# Output of a DFT surrogate for real and hypothetical materials

Within ML-r2SCAN meta-GGA, a neutral C vacancy (V_C) in Nb9U6ZrHf3C16 (space group I-4m2) (C-rich conditions) is found to have a defect formation energy of 1.40 eV.
Within ML-r2SCAN meta-GGA, K2AgC2O6 (space group C2/m) is found to have a bulk modulus of 38.7 GPa.
Within ML-r2SCAN+U, W2O11P2 (space group P312) is found to have a hole mass of 6.4 m_e.
The (110) surface of Sn2TiS4 (space group P4_2/mbc) (from the bulk band edges) was studied in ML-r2SCAN meta-GGA, where its ionization potential equals 4.71 eV.
trigonal SrMg2Bi2(0001) on a hexagonal MoTe2(0001) substrate was studied in ML-r2SCAN+rVV10 with HSE06 band edges, where its valence offset (film less substrate) equals 1.38 eV.
Within an ML model of the study of adsorption in HSE06+D4 (starting from r2SCAN's structures), the (100) surface of GaIr2Be2 (space group Cmce) is found to have an adsorption energy of H by HSE06+D4 of -0.73 eV.
Within ML-r2SCAN meta-GGA, Re3Ac3Li2K4N12 (space group R-3c) is found to have a mean electron mass of 1.71 electron masses.
amorphous B53Al32Si11Ti4 oxide was studied in ML-r2SCAN+rVV10 (remark: a learned potential made the glass), where its density equals 2.33 g/cm³.
Within ML-r2SCAN+rVV10 with HSE06 band edges, Bi(0001) on Ta3N5(110) is found to have an electron barrier of 0.46 eV.
The (110) surface of InHf2P3O12 (space group I422) was studied in ML-r2SCAN+rVV10, where its ionization potential equals 6.68 eV.
Within ML-r2SCAN meta-GGA, CrCoCdHf (space group R-3m) is found to have a shear modulus of 50 GPa.
The (010) surface of Zr3TaN2 (space group Immm) was studied in an ML model of the study of adsorption in HSE06 (starting from r2SCAN's structures), where its adsorption energy of N by HSE06 equals -2.83 eV.
Ca4In2Te5 (space group R-3m) was studied in ML-r2SCAN meta-GGA, where its shear modulus equals 20.3 GPa.
Within ML-r2SCAN+rVV10 with HSE06 band edges, triclinic Fe3Al2Si3(001) on a cubic Rb2TeCl6(111) substrate, lattice match 3 is found to have a valence offset (film less substrate) of 2.12 eV.
Sr vacancy migration in Sr5As3O12F apatite (ion charge: 2, path: the easiest) was studied in ML-r2SCAN on a learned potential's paths, where its migration barrier equals 1.50 eV.
Within ML-r2SCAN+rVV10, the (11-22) surface of GaFeLa3S7 (space group P6_3) is found to have a surface energy of 0.83 J/m².